{"formula": "K4Sc3Cr8FeO32", "sg": "P212121", "xc": "ML-r2SCAN+U", "spacing between the uppermost valence band and the next one of like spin [eV]": 0.00}
{"formula": "Cc Cu2GeSe3(010) on Fm-3m PbSe(110)", "xc": "ML-r2SCAN+rVV10", "interface dipole potential step ΔV [eV]": 0.8}
{"formula": "LaHfNbGe2", "sg": "I-4m2", "xc": "ML-r²SCAN", "elastic constant C44 [GPa]": 62}
{"formula": "Sr2CuMg2Sb3", "sg": "P63/mmc, #194", "case": "O_Sr center", "xc": "ML-HSE06", "remark": "further charges may be stable", "E_CBM - E(0/-1) [eV]": 0.7}
{"formula": "MgPdCa2", "sg": "Cmcm, #63", "xc": "ML-r²SCAN", "550 nm reflectance [%]": 70}
{"formula": "Ta2Co2AlSb", "sg": "I-42d, #122", "xc": "ML-r²SCAN", "⟨ħω_LO⟩ [meV]": 39}
{"formula": "Zn2MoS4(SeS3)", "sg": "P21, #4", "xc": "ML-HSE06", "refractive index anisotropy (Δn)": 0.33}
{"formula": "Sr2Si3CuAs4", "sg": "P-4m2, #115", "xc": "ML-r²SCAN", "max. plasma freq. [eV]": 4.5}
{"formula": "Rb4OI2", "sg": "I4/mmm, #139", "xc": "ML-HSE06", "estimated smallest valence-to-conduction band separation at the same k-point [eV]": 2.0}
{"formula": "Mn2CuZn", "sg": "P4/mmm, #123", "xc": "ML-r²SCAN", "L*": 76}
{"formula": "Ca2Cu2Ni3Sb4Pt3", "sg": "P-4m2, #115", "xc": "ML-r²SCAN", "lowest bare plasma energy over all polarisations [eV]": 3.2}
{"formula": "Ti3RhTe6", "sg": "R-3, #148", "xc": "ML-r²SCAN", "bulk modulus [GPa]": 57}